Q: What does ML-r2SCAN give for tetragonal La<sub>2</sub>TiN<sub>2</sub>S<sub>2</sub> [I4/mmm] (remark: without LO-TO splitting)?
A: The highest zone-center phonon frequency is 568 cm-1.

Task: estimate the ML-HSE06 result for an Ag-site vacancy in monoclinic AgHfSi<sub>2</sub>O<sub>7</sub> [C2] (remark: further charges may be stable).
Answer: transition level above valence band (+1/0) 0.22 eV

Task: estimate the ML-r2SCAN+rVV10 result for orthorhombic TiCo(010) surface [Cmmm].
Answer: surface energy 2.44 J/m2

Q: What does ML-r2SCAN give for monoclinic Nb<sub>2</sub>Fe<sub>2</sub>C<sub>3</sub> [C2/m]?
A: The bulk modulus is 210 GPa.

Q: What does ML-HSE06 with spin–orbit coupling give for a Hg<sub>0.5625</sub>Zn<sub>0.4375</sub>S<sub>0.3125</sub>Te<sub>0.6875</sub>/Hg<sub>0.5625</sub>Cd<sub>0.4375</sub>Se heterostructure (substrate: InP(110)) (remark: this method failed a lab check)?
A: The electron barrier from the first layer into the second is -0.60 eV.

Task: estimate the ML-r2SCAN result for tetragonal Cr<sub>2</sub>Fe<sub>4</sub>AlSi(221) surface [P4/mmm].
Answer: surface energy 2.38 J/m2

Q: What does ML-r2SCAN give for Pt with As in solid solution (400 K)?
A: The free energy of segregation to grain boundaries is -0.78 eV.

Task: estimate the ML-r2SCAN result for Rh3Ti on amorphous HfO2 (remark: a learned potential made the glass; this method failed a lab check).
Answer: effective work function 4.39 eV